Estimated by a model fitted to DFT

crystal & theory & separation work [J m-2] \\
\hline
Pm-3m LuPd(111) on Fm-3m NbN(100) & ML-predicted r2SCAN+rVV10 & 1.88 \\
manganese bismuth (10$\bar{1}$0) covered by niobium carbide (100) & ML-predicted r2SCAN+rVV10 & 0.71 \\